Properties predicted by machine learning for possibly hypothetical materials (not calculations)

Q: What does ML-r2SCAN+U give for Fr2CoSiS4 (space group No. 36)?
A: The effective mass of electrons is 13.9 m0.

Task: estimate the ML-r2SCAN result for Ti4AuSiC2 (space group P-6m2).
Answer: shear modulus G 89 GPa

Q: What does ML-r2SCAN and r2SCAN+rVV10 give for C4H9NO4S (space group No. 7)?
A: The high-frequency dielectric constant is 2.49.

Q: What does ML-r2SCAN give for the (001) facet of Sn8Mg9 (space group No. 71)?
A: The surface energy per unit area is 0.46 J m-2.

Q: What does ML-r2SCAN, quasi-harmonic to first order give for MgRu2C2 (space group P-31m)?
A: The r²SCAN orientation-averaged coefficient of linear thermal expansion at room temperature is 7.4 ×10⁻⁶ K⁻¹.

Task: estimate the ML-r2SCAN+D4 result for MnS2 (manganese disulphide) (space group No. 187).
Answer: enthalpy of formation -0.72 eV/atom

Task: estimate the ML-r2SCAN+rVV10 result for a-Hf–P–O–N (20.5 at.% Hf, 12 at.% P, 60 at.% O and 7.4 at.% N) (remark: a learned potential made the glass).
Answer: mass per unit volume 6.67 g/cm^3

Task: estimate the ML-HSE06 result for the (11-21) surface of Cs3AcTa2O8 (space group P-3m1) (from the bulk band edges).
Answer: valence band maximum below the vacuum level 6.34 eV

Task: estimate the ML-r2SCAN result for Y6InGaAu9 (space group No. 71).
Answer: shear modulus G 26.9 GPa

Q: What does ML-r2SCAN+rVV10 give for amorphous Pt70Ta30 oxynitride with 50% N (remark: a learned potential made the glass)?
A: The formation energy is -1.20 eV/atom.

Q: What does ML-r2SCAN+rVV10 with HSE06 band edges give for Rb2HgO2 (001) contacted by CoSi2 (110) (remark: this method failed a lab check)?
A: The electron barrier height is 2.70 eV.

Task: estimate the ML-r2SCAN+rVV10 result for the (010) surface of Rb5MnAlCl10 (space group Cmcm) (from the bulk band edges).
Answer: valence band maximum below the vacuum level 5.17 eV

Task: estimate the ML-r2SCAN+rVV10 result for P63/mmc Ho(10-10) on P4/mbm RbAlF4(001) (remark: this method failed a lab check).
Answer: work per unit area to separate the interface into two free surfaces 0.14 J m-2

Task: estimate the ML-r2SCAN+rVV10 with HSE06 band edges result for the ZnSe (110)/CuGaS2 (110) heterointerface.
Answer: valence band discontinuity ΔEv (positive if higher in ZnSe) -0.34 eV

Q: What does ML-r2SCAN+rVV10 give for CaMgF4 (space group No. 36) (remark: without LO-TO splitting)?
A: The ω_max(Γ) is 551 cm⁻¹.

Task: estimate the ML-r2SCAN result for amorphous SiO2/HfO2 with an oxide layer of 75% Sn and 25% Li (remark: a learned potential made the glass; this method failed a lab check; the HfO2 is largely crystalline).
Answer: threshold-voltage change (ΔVTH) -0.269 V

Q: What does ML-r2SCAN give for the (010) facet of K2FeGeO4 (space group No. 29) (from the bulk band edges)?
A: The valence band maximum below the vacuum level is 2.49 eV.

Q: What does ML-r2SCAN give for Al4Ni13C4 (space group No. 14)?
A: The predicted E_gap is 0.00 eV.

Task: estimate the ML-r2SCAN result for Y4Ni2Ag5 (space group No. 10).
Answer: enthalpy of formation -0.28 eV/atom

Q: What does ML-r2SCAN+rVV10 with HSE06 band edges give for R-3m CuAlO2(01-12) on R-3m TlErS2(0001) (remark: 4f levels left out)?
A: The valence band discontinuity ΔEv (positive if higher in CuAlO2) is -1.71 eV.

Task: estimate the ML-r2SCAN+rVV10 result for the (110) facet of Sr4Bi2S (space group No. 64).
Answer: valence band maximum below the vacuum level 3.03 eV

Task: estimate the ML-r2SCAN+rVV10 result for the (01-12) facet of TeS2 (tellurium disulfide) (space group No. 166) (from the bulk band edges).
Answer: valence band maximum below the vacuum level 5.62 eV

Task: estimate the ML-r2SCAN result for a-Si–Sr–O–N (26.8 at.% Si, 12 at.% Sr, 52.7 at.% O and 8.6 at.% N) (remark: a learned potential made the glass).
Answer: formation energy -2.77 eV/atom

Q: What does ML-r2SCAN+U+rVV10 give for Mn3O2(SeO3)2 (space group P21)?
A: The predicted E_gap is 1.04 eV.